Surrogate-model predictions

Formula, Functional, Remark, W_sep [J m⁻²]
film of FeSe2(010) (Pnnm) on TlAgTe(001) (Pnma), ML-r2SCAN+rVV10, -, 0.66
film of Sn(100) (I41/amd) on Li3Sb(110) (Fm-3m), ML-r2SCAN+rVV10, this method failed a lab check: work of separation, 0.78
rutile-type SiO2(110) covered by La(001), ML-r2SCAN+rVV10, this method failed a lab check: a work of adhesion's change between two substrates, 1.71
film of Ta2Ni(101) (I4/mcm) on SnSe(100) (Pnma), ML-r2SCAN+rVV10, this method failed a lab check: work of separation, 2.59